A fitted model's guesses for possibly hypothetical materials (not calculations)

When a fluorine-on-sulfur substitution (F_S) in HoS3 (P-1) (growth conditions giving the lowest defect formation energy) is calculated with ML-r2SCAN+rVV10 with HSE06 band edges (remark: further charges may be stable), the midgap formation energy is 1.3 eV. When an interstitial hydrogen atom (H_i) in CuBS2 (I-42d) (growth conditions giving the lowest defect formation energy) is calculated with ML-r2SCAN with HSE06 band edges (remark: further charges may be stable), the midgap formation energy is 2.1 eV.